Estimated by a model fitted to DFT

ML-estimated r²SCAN+rVV10 gives orthorhombic Nb2C(201) on top of perovskite Ti3AlC(100) an interface separation energy of 4.54 J/m2. ML-estimated r²SCAN+rVV10 predicts that Li(110) on SiC(10−10) (4H structure) (remark: this method failed its lab check) has a work of interfacial separation per unit area of 2.88 J/m2.